AgMg (110) in contact with corundum-structured Al$_{2}$O$_{3}$ (01−12) was studied in ML-r2SCAN+rVV10 with HSE06 band edges, where its n-type barrier height equals 3.4 eV.
Within ML-r2SCAN+rVV10 with HSE06 band edges, Ir (111) in contact with GaN (10−10) is found to have an n-type barrier height of 1.7 eV.
Within ML-r2SCAN+rVV10 with HSE06 band edges, V (110) in contact with BiOCl (001) is found to have an n-type barrier height of 0.0 eV.
Within ML-r2SCAN+rVV10 with HSE06 band edges, CuAu(101) on Ta2O5(100) (B-type pentoxide structure) is found to have an n-type barrier height of 0.7 eV.
Within ML-r2SCAN+rVV10 with HSE06 band edges, Pt3Sn(111) on Bi2O3(−101) (bismite structure) is found to have an n-type barrier height of 1.9 eV.
Within ML-r2SCAN+rVV10 with HSE06 band edges, Be(0001) on Sc2O3(110) (bixbyite structure) is found to have an n-type barrier height of 2.0 eV.
Within ML-r2SCAN+rVV10 with HSE06 band edges, Pt3Sn(111) on AlPO4(10−12) (berlinite structure) is found to have an n-type barrier height of 3.5 eV.
Rh (001) in contact with tetragonal zirconia-structured ZrO$_{2}$ (101) was studied in ML-r2SCAN+rVV10 with HSE06 band edges, where its n-type barrier height equals 2.3 eV.